# Neural-network predictions (not calculations)

With ML-HSE06 + spin-orbit coupling, we obtain for a CdSeTe (Te content 68.75%)/CdSeTe (Te content 31.25%) heterostructure on CdSe0.6875Te0.3125(001) (remark: this method failed a lab check) a hole barrier from the first layer into the second of 0.3 eV.